an ML model of a dielectric-dependent hybrid with spin–orbit coupling predicts that the β-Al0.75Ga1.25O3/β-Lu1.25Sc0.75O3 heterojunction, (−201) orientation, at the in-plane lattice constant of β-In0.25Ga1.75O3 (remark: this method failed a lab check) has a conduction band discontinuity ΔEc (positive if higher in β-Lu1.25Sc0.75O3) of 1.48 eV.
an ML model of a dielectric-dependent hybrid with spin–orbit coupling predicts that the Ba0.5Sr0.5TiO3/AgSbO3 heterojunction, (001) orientation, at the in-plane lattice constant of BaSnO3 (remark: this method failed a lab check) has a conduction band discontinuity ΔEc (positive if higher in AgSbO3) of -1.79 eV.
an ML model of a dielectric-dependent hybrid with spin–orbit coupling gives the β-Al0.25In0.25Ga1.5O3/β-In0.25Ga1.75O3 heterojunction, (010) orientation, at the in-plane lattice constant of β-Al1.25In0.5Ga0.25O3 (remark: this method failed a lab check) a conduction band discontinuity ΔEc (positive if higher in β-In0.25Ga1.75O3) of -0.22 eV.
an ML model of a dielectric-dependent hybrid with spin–orbit coupling predicts that the La0.5Bi0.5ScO3/PbTiO3 heterojunction, (001) orientation, at the in-plane lattice constant of Ca0.5Pb0.5Zr0.5Ge0.5O3 (remark: this method failed a lab check) has a conduction band discontinuity ΔEc (positive if higher in PbTiO3) of -1.19 eV.
an ML model of a dielectric-dependent hybrid with spin–orbit coupling predicts that the β-Al0.75In0.5Ga0.75O3/β-Al1.25Ga0.75O3 heterojunction, (010) orientation, at the in-plane lattice constant of β-Al0.5Ga1.5O3 (remark: this method failed a lab check) has a conduction band discontinuity ΔEc (positive if higher in β-Al1.25Ga0.75O3) of 1.45 eV.
an ML model of a dielectric-dependent hybrid with spin–orbit coupling predicts that SrZrO3/SrSnO3 on La0.5Bi0.5GaO3(001) (remark: this method failed a lab check) has a conduction band discontinuity ΔEc (positive if higher in SrSnO3) of -1.48 eV.
an ML model of a dielectric-dependent hybrid with spin–orbit coupling predicts that the KNbO3/Sr0.5Ca0.5Zr0.25Sn0.75O3 heterojunction, (001) orientation, at the in-plane lattice constant of SrTiO3 (remark: this method failed a lab check) has a conduction band discontinuity ΔEc (positive if higher in Sr0.5Ca0.5Zr0.25Sn0.75O3) of 2.29 eV.
an ML model of a dielectric-dependent hybrid with spin–orbit coupling predicts that the PbZr0.5Ti0.5O3/Ba0.5Ca0.5HfO3 heterojunction, (001) orientation, at the in-plane lattice constant of CaZrO3 (remark: this method failed a lab check) has a conduction band discontinuity ΔEc (positive if higher in Ba0.5Ca0.5HfO3) of 1.58 eV.
an ML model of a dielectric-dependent hybrid with spin–orbit coupling gives the K0.5Na0.5Ta0.25Nb0.75O3/LaScO3 heterojunction, (001) orientation, at the in-plane lattice constant of LaScO3 (remark: this method failed a lab check) a conduction band discontinuity ΔEc (positive if higher in LaScO3) of 2.99 eV.
an ML model of a dielectric-dependent hybrid with spin–orbit coupling predicts that the SrSnO3/La0.5Y0.5ScO3 heterojunction, (001) orientation, at the in-plane lattice constant of SrTiO3 (remark: this method failed a lab check) has a conduction band discontinuity ΔEc (positive if higher in La0.5Y0.5ScO3) of 2.53 eV.
an ML model of a dielectric-dependent hybrid with spin–orbit coupling predicts that the CaZr0.5Ge0.5O3/KNbO3 heterojunction, (001) orientation, at the in-plane lattice constant of PrScO3 (remark: this method failed a lab check) has a conduction band discontinuity ΔEc (positive if higher in KNbO3) of -2.87 eV.
an ML model of a dielectric-dependent hybrid with spin–orbit coupling gives SrTiO3/AgNbO3 on PbSn0.5Ti0.5O3(001) (remark: this method failed a lab check) a conduction band discontinuity ΔEc (positive if higher in AgNbO3) of -0.61 eV.